Machine-learning estimates, not calculations

{"formula": "I4/mcm Ta2B(001) on F-43m GaAs(110)", "xc": "estimated r2SCAN+rVV10", "remark": "this method failed a lab check: work of separation", "work of separation [J/m²]": 2.84}
{"formula": "cubic tantalum nitride (100) on rhombohedral KDyS2(10-11)", "xc": "estimated r2SCAN+rVV10", "remark": "this method failed a lab check: work of separation", "work of separation [J/m²]": 0.77}
{"formula": "Pnma NdBO3(101) on Fm-3m Cs2PtCl6(100)", "xc": "estimated r2SCAN+rVV10", "work of separation [J/m²]": 0.32}
{"formula": "P-3m1 MgBr2(0001) on I4/mmm Sr2TiO4(001)", "xc": "estimated r2SCAN+rVV10", "work of separation [J/m²]": 0.25}
{"formula": "hexagonal niobium diboride (0001) on rhombohedral antimony(0001)", "xc": "estimated r2SCAN+rVV10", "work of separation [J/m²]": 2.07}
{"formula": "orthorhombic titanium digermanide (111) on delafossite PtCoO2(11-20)", "xc": "estimated r2SCAN+rVV10", "work of separation [J/m²]": 2.55}
{"formula": "Pm-3m HoRh(100) on I4/mcm TiSb2(110)", "xc": "estimated r2SCAN+rVV10", "work of separation [J/m²]": 3.16}
{"formula": "3C-Ag(100) on hexagonal Nb5N6(10-10)", "xc": "estimated r2SCAN+rVV10", "work of separation [J/m²]": 2.26}
{"formula": "tetragonal diplatinum silicide (100) on hexagonal Nb2AlC(0001)", "xc": "estimated r2SCAN+rVV10", "work of separation [J/m²]": 4.59}
{"formula": "rhombohedral diyttrium carbide (10-14) on tetragonal platinum(II) sulfide (101)", "xc": "estimated r2SCAN+rVV10", "remark": "this method failed a lab check: work of separation", "work of separation [J/m²]": 3.17}
{"formula": "Pnma MoO3(100) on Fm-3m Li2Te(111)", "xc": "estimated r2SCAN+rVV10", "work of separation [J/m²]": 0.65}
{"formula": "NaCl-type thulium nitride (100) on silicon carbide (110) [F-43m]", "xc": "estimated r2SCAN+rVV10", "work of separation [J/m²]": 1.72}